{"formula": "ZrHf3Sn2P2", "sg": "P21/c", "xc": "ML-DFT-r2SCAN", "elastic modulus c12 [GPa]": 79}